crystal  symmetry  case  theory  remark  result
Ca$_{2}$IrInN  P4/mmm, tetragonal  -  ML-DFT (PBEsol)  -  resistivity at 300 K 15.0 μΩ cm
orthorhombic InVO$_{4}$  -  magnesium incorporated on the indium sublattice ($\mathrm{Mg_{In}}$)  ML-hybrid DFT (HSE06)  further charges may be stable  transition level above valence band (0/-1) 0.59 eV
TiC(100)/1L-MoSSe (S side down) contact  -  -  ML-r2SCAN+rVV10 with HSE06 band edges  this method failed a lab check  electron barrier 0.35 eV
Ca$_{3}$TeO$_{6}$  R$\bar{3}$, rhombohedral  -  ML-DFT (r2SCAN)  -  electronic permittivity 3.21